* Rb2TiF6 (space group Fm-3m), at 300 K: ML-r2SCAN+U isotopically pure lattice thermal conductivity 0.96 W/(m K)
* aluminum (space group P63/mmc), Cu in dilute solid solution: ML-DFT-r2SCAN heat of solution from its element -0.01 eV
* HgCaTiNbCo6 (space group P63/mmc): ML-r2SCAN, from the Fermi surface mean plasma frequency 2.35 eV
* amorphous Si36As37Sn27 oxide: ML-r2SCAN+rVV10 (remark: a learned potential made the glass) formation energy -2.08 eV/atom
* NiAl(110)/MnP-type IrSi(010): ML-r2SCAN+rVV10 (remark: this method failed a lab check) work of separation 3.46 J/m²
* CaSnO3/PbHfO3 on K0.5Na0.5NbO3(001): an ML model of a dielectric-dependent hybrid with spin–orbit coupling (remark: this method failed a lab check) electron barrier from the first layer into the second -0.41 eV
* Ge35Si7Sb11S47 glass: ML-DFT-HSE06 (remark: a learned potential made the glass) estimated gap without tail states 1.97 eV
* Ti2N/Ga2AsSb(110) contact: ML-DFT-r2SCAN interface energy 1.02 J/m²
* Ta(110)/B-type pentoxide-type Ta2O5(111): ML-r2SCAN+rVV10 with HSE06 band edges electron barrier 0.65 eV
* CdGa18P18S (space group R3): ML-HSE06 with spin-orbit coupling where it matters, over all directions mean electron effective mass 0.35 m_e
* Au(100)–ML HfS2 interface: ML-r2SCAN+rVV10 with HSE06 band edges (remark: this method failed a lab check) electron barrier 0.33 eV
* BeBPSO8 (space group P2): ML-DFT-r2SCAN hole mass 7.9 m_e
* (0001) InSiS surface (space group R-3m), from the bulk band edges: ML-DFT-r2SCAN ionization energy 5.60 eV
* BaH2P2O7 (space group C2/c), Cs on Ba's site: ML-r2SCAN with HSE06 band edges (remark: further charges may be stable) transition level above valence band (0/-1) 2.04 eV
* Sr(001)/B-type pentoxide-type Ta2O5(110): ML-r2SCAN+rVV10 with HSE06 band edges electron barrier 0.51 eV
* AlAsP (P content 56.25%)/In0.0625Ga0.9375As0.6875Sb0.3125 heterojunction, (001) orientation, at the in-plane lattice constant of GaAs: ML-HSE06 with spin–orbit coupling (remark: this method failed a lab check) electron barrier from the first layer into the second 0.19 eV
* YCu4Ga8 (space group I4/mmm), (110) surface: ML-DFT-r2SCAN work function 4.22 eV
* Sb3Rh (space group C2/m): ML-DFT-r2SCAN phonon-limited resistivity at 300 K 41.7 μΩ cm
* a-SiO2/(Rb,Tc)Ox/a-HfO2 (Rb:Tc = 75:25 in the interlayer): ML-DFT-r2SCAN (remark: a learned potential made the glass; this method failed a lab check; the HfO2 is largely crystalline) threshold shift -1.511 V
* monolayer PtS2 on Mg(0001): ML-r2SCAN+rVV10 with HSE06 band edges (remark: this method failed a lab check) electron barrier 1.24 eV
* Na2NiCoF6 (space group P21/c), (100) surface, from the bulk band edges: ML-r2SCAN+U ionization energy 6.52 eV
* 72.4Al2O3·19SrO·8.6SiO2 glass: an ML model of a learned potential density 3.09 g/cm³
* Te3H14C14O (space group P-1), at 300 K: ML-r2SCAN+rVV10 isotopically pure lattice thermal conductivity 1.68 W/(m K)
* Sc5GaTe4 (space group Cmcm), (010) surface: ML-RPBE adsorption energy of N by RPBE -0.56 eV